Estimates, from a fitted model

Columns: ML-estimated shear modulus [GPa]; ML-estimated formation enthalpy [eV per atom]
Fe19Ge12 is 58, -0.13
Cu5Mo2O11 is 31.1, -1.3
TiSc2 is 32.6, -0.08
Ba2HgCl2O2 is 18.8, -2.4
Sr0.9Eu0.1CuSb is 34.2, -0.75
FeMnOTe is 24.0, -1.0
Al2(CoSi)3 is 91, -0.44
NaZr3GaO8 is 61, -3.2
Li3SIO4 is 18.4, -2.0
Si2NiO5 is 72, -2.6
Zn0.29Fe2.71O4 is 63, -1.7
P8N is 26.8, -0.03
Cs2CdO2 is 12.8, -1.3
Re0.7Fe0.3 is 150, 0.00
P21/c Ca0.4Pb0.6TaCrO5 is 93, -2.7
TaICr2O8 is 82, -2.1